Machine-learning estimates, not calculations

{"compound": "NbAu₂ (101̄1) with a V (100) overlayer", "method": "surrogate r2SCAN+rVV10", "interfacial work of separation [J/m2]": 3.7}
{"compound": "YIr₂ (110) with a Ti₂GaC (0001) overlayer", "method": "surrogate r2SCAN+rVV10", "interfacial work of separation [J/m2]": 4.92}
{"compound": "Fm-3m Co2MnGa(110) on P63/mmc Hf(0001)", "method": "surrogate r2SCAN+rVV10", "interfacial work of separation [J/m2]": 4.51}
{"compound": "Ir (111) in contact with Ni₂Si (210)", "method": "surrogate r2SCAN+rVV10", "remark": "this method has passed no lab check, and failed one on pairs that react", "interfacial work of separation [J/m2]": 4.37}
{"compound": "hexagonal Co (101̄0) with an AuSn (101̄1) overlayer", "method": "surrogate r2SCAN+rVV10", "interfacial work of separation [J/m2]": 2.81}
{"compound": "KO (111) with a VIr₃ (111) overlayer", "method": "surrogate r2SCAN+rVV10", "remark": "this method failed a lab check: work of separation", "interfacial work of separation [J/m2]": 0.66}
{"compound": "Pm-3n V3Ge(100) on C2/m Nb2Se(001)", "method": "surrogate r2SCAN+rVV10", "interfacial work of separation [J/m2]": 2.2}
{"compound": "P4/nmm PbClF(001) on R-3m NaHoS2(10-14)", "method": "surrogate r2SCAN+rVV10", "interfacial work of separation [J/m2]": 0.61}
{"compound": "Pb (111) with a Cu₂GeTe₃ (101) overlayer", "method": "surrogate r2SCAN+rVV10", "interfacial work of separation [J/m2]": 0.94}
{"compound": "Ca₃WO₆ (101̄) with a BAs (110) overlayer", "method": "surrogate r2SCAN+rVV10", "interfacial work of separation [J/m2]": 1.37}
{"compound": "Ra (100) with a VRh₃ (110) overlayer", "method": "surrogate r2SCAN+rVV10", "interfacial work of separation [J/m2]": 2.54}
{"compound": "Ag₂SO₄ (001) with a RuSb₂ (010) overlayer", "method": "surrogate r2SCAN+rVV10", "interfacial work of separation [J/m2]": 1.1}